Surrogate-model predictions

| formula | system | functional | Eb (isolated defects minus complex) for I_{As}•• + O_{As}′ ⇌ (I_{As}-O_{As})• [eV] |
|---|---|---|---|
| ZB GaAs | (I_{As} + O_{As}) complex | ML-HSE06 | 1.17 |